Machine-learning estimates, not calculations

{"formula": "HZO", "sg": "Pc", "case": "iron on the zirconium site paired with sodium on the hafnium site (Fe(Zr)–Na(Hf)), alloy in an ordered configuration", "xc": "estimated HSE06", "remark": "shallow levels aren't counted", "(0/−1) charge transition level below the CBM [eV]": 4.5}
{"formula": "HfSiO4", "sg": "I41/amd", "case": "Hf on Si's site next to interstitial Co", "xc": "ML-estimated HSE06", "remark": "shallow levels aren't counted", "(−2/−3) charge transition level above the VBM [eV]": 6.96}